Estimates, from a fitted model

# ML-estimated direct bandgap [eV]; ML-estimated Debye temperature [kelvins]; ML-estimated bulk modulus [GPa]; ML-estimated modulus of rigidity [GPa]; ML-estimated volume per atom [Å³]
AsCrS₃ is 1.55 291 35.1 26.1 19.35
AsF3 is 7.13 186 9.1 7.0 16.48
SeBr₂O is 3.34 124 9.1 5.4 27.4
Ba2HfAg2Se5 is 1.40 195 48.0 22.9 26.5
Na2PdSe2 is 1.80 207 34.4 13.3 22.5
Ag₄Si₄Mg₇Se₁₇ is 2.98 225 50 18.0 24.1
SrHoCuS3 is 2.66 287 63 33.7 21.6
NdTi₃N₅ (neodymium titanium nitride) is 1.37 607 200 125 11.41
Ge₀.₅₁Sn₀.₄₉S is 1.47 240 39.5 20.6 22.6
SiCrSe₃ is 1.80 262 42.2 22.3 22.0
ZrPO₄ is 3.76 589 130 75 11.55
Eu₃Tl₂Sn₂Se₈ (europium thallium tin selenide) is 1.60 157 29.6 15.0 29.8
Sn₀.₉₄In₀.₀₆S (tin indium sulfide) (space group Pnma) is 1.27 220 33.4 19.7 24.7
C₂.₂₅Ge₀.₇₅N₄ is 5.21 297 23.4 11.3 17.06